formula  symmetry  theory  remark  result
YBi3Ge3Se9S3  R3c  ML-DFT-r2SCAN  -  formation energy from the elements -0.60 eV/atom
ReLa on amorphous SiO2  -  ML-DFT-r2SCAN  a learned potential made the glass; this method failed a lab check  Φ_m,eff 3.02 eV
1L-SnSe on a Cu (100) electrode  -  ML-r²SCAN+rVV10  -  work of adhesion W_adh for rigid separation 1.19 J/m2
Hf in Ag at 750 K  -  ML-DFT-r2SCAN  -  grain boundary segregation free energy -0.08 eV